A machine-learned model estimated all of the following values to approximate the stated functional; they are not calculations or measurements. Some random noise has been added.

As for the first-neighbour pair formed by an extra ruthenium atom on the monolayer and the Na_W substitutional defect in 1L WSe2, the neutral binding energy (referenced to the two isolated neutral defects, positive if pairing is favoured) with surrogate HSE06 comes out at 2.65 eV.
We consider the aluminum interstitial at the Lu3Si5/Ge(110) interface (remark: an idealized interface), for which the surrogate r²SCAN interface segregation energy (referenced to the dopant inside the semiconductor, negative if the best interface site attracts it) is -2.3 eV.
The surrogate HSE06 data give the incremental binding energy (separate cluster and interstitial minus the combined complex, all neutral) for an extra chlorine atom between lattice sites held at the vacancy-centred Ga2V cluster in Si-I as 4.8 eV.
Method: surrogate r²SCAN; property: solute segregation energy (energy with the dopant at its preferred interface site less that with it in the semiconductor); structure: interstitial chlorine where amorphous Sn0.6Zn0.4O1.6 meets Si(001) (remark: an idealized interface; a learned potential made the glass); value: -1.29 eV.
The value we adopt for the surrogate HSE06 binding energy (positive = bound) for neutral defects of F on O's site next to interstitial Pt in wurtzite BeO (P63mc) is 1.75 eV.
Within surrogate HSE06, the E$_{bind}$ (neutral defects, positive if bound) for a pair made of Nb in an interstitial position and Li in an interstitial position in zinc-blende GeSi (long-range-ordered alloy) comes to 0.9 eV.
